Crystal	Space group	Case	Method	Remark	Result
GaAg₂Ge₆	Immm	-	ML-r²SCAN	-	−ε′/ε″ (633 nm) 0.2
Ba2ScTaO6	Fm-3m	Ru on O's site	ML-DD-RSH-CAM	further charges may be stable	(0/-1) charge transition level below the CBM 2.0 eV
ZrNi₂Ga/AlN (0001̄) stack	-	-	ML-r2SCAN with HSE06 band edges	this method failed a lab check	ΦBp 3.3 eV
AgPd₅P₂	Immm	-	ML-r²SCAN	-	imaginary permittivity ε″ at 633 nm 14
Sc₆Sb₂PS₃	C2/m	-	ML-r²SCAN	-	reflectivity at 550 nm 35 %
Au₄Pd₅W	P4/mmm	-	ML-r²SCAN	-	stiffness coefficient c44 71 GPa
Pb₂FeB₂O₆	P2₁/c	-	ML-r2SCAN and HSE06	-	band strength A of the most intense IR absorption 2426 km/mol
Au₃Hf₆Nd₂N₄	P3m1	-	ML-r²SCAN	-	imaginary dielectric function ε2 (interband only) at 5 eV 7.2